According to ML-r²SCAN, a Fe$_{3}$Tc/Al$_{2}$O$_{3}$ gate stack, with 7 O/nm² at the interface (remark: a learned potential made the glass) has a work per unit area to separate the interface without relaxation of 1.88 J m⁻².
At the ML-r²SCAN level, a crystalline HfReC$_{2}$/Al$_{2}$O$_{3}$ gate stack (remark: a learned potential made the glass) shows a work per unit area to separate the interface without relaxation of 1.55 J m⁻².
According to ML-r²SCAN, crystalline Mo3AlN4 on amorphous ZrO2 with 4.5 O/nm² between them (remark: a learned potential made the glass) has a work per unit area to separate the interface without relaxation of 4.46 J m⁻².
According to ML-r²SCAN, a largely disordered NiY/ZrO$_{2}$ gate stack (remark: a learned potential made the glass) has a work per unit area to separate the interface without relaxation of 4.44 J m⁻².